Estimates for ideal, clean interfaces

Task: estimate the ML-predicted r2SCAN+rVV10 result for the TaN(112̄0) [P6̄2m]/orthorhombic LaRh(010) interface.
Answer: ideal work of separation (W_sep) 2.2 J m⁻²

Task: estimate the ML-predicted r2SCAN+rVV10 result for Fe(110) bonded to SiO₂(001) (α-cristobalite structure) (remark: this method failed a lab check: a work of adhesion's change between two substrates).
Answer: separation work 2.3 J m⁻²

Q: What does ML-predicted r2SCAN+rVV10 give for P63/mmc Cr2AlC(0001) on R-3m RbTmO2(10-14) (remark: this method failed a lab check: work of separation)?
A: The ideal work of separation (W_sep) is 1.4 J m⁻².

Q: What does ML-predicted r2SCAN+rVV10 give for the hexagonal MnSb(101̄1)/tetragonal CdAs₂(100) interface (remark: this method failed a lab check: work of separation)?
A: The ideal work of separation (W_sep) is 1.2 J m⁻².

Q: What does ML-predicted r2SCAN+rVV10 give for the tetragonal TiAl₃(001)/orthorhombic MoO₃(100) interface (remark: this method failed a lab check: work of separation)?
A: The ideal work of separation (W_sep) is 3.1 J m⁻².

Q: What does ML-predicted r2SCAN+rVV10 give for the ε-GaSe(0001)/orthorhombic Ta₃N₅(001) interface?
A: The ideal work of separation (W_sep) is 0.4 J m⁻².

Q: What does ML-predicted r2SCAN+rVV10 give for CoAl(110) bonded to Sn-ended SrSnO₃(010) (orthorhombic perovskite type) (remark: this method failed a lab check: a work of adhesion's change between two substrates)?
A: The separation work is 2.1 J m⁻².

Q: What does ML-predicted r2SCAN+rVV10 give for the tetragonal Ti₂N(111)/body-centered tetragonal In(101) interface?
A: The ideal work of separation (W_sep) is 2.4 J m⁻².

Q: What does ML-predicted r2SCAN+rVV10 give for P63/mmc Mo2GaC(10-12) on P63/mmc MoTe2(0001) (remark: this method failed a lab check: work of separation)?
A: The ideal work of separation (W_sep) is 0.9 J m⁻².

Task: estimate the ML-predicted r2SCAN+rVV10 result for Ag(001) bonded to B-ended YB₂(0001) (aluminium diboride type) (remark: this method has passed no lab check, and failed one on pairs that react).
Answer: separation work 3.1 J m⁻²

Q: What does ML-predicted r2SCAN+rVV10 give for the orthorhombic Hf₃AlN(010)/tetragonal Ta₃B₂(110) interface?
A: The ideal work of separation (W_sep) is 5.8 J m⁻².

Q: What does ML-predicted r2SCAN+rVV10 give for the pyrochlore Gd₂Ti₂O₇(110)/monoclinic ScTaO₄(110) interface?
A: The ideal work of separation (W_sep) is 1.6 J m⁻².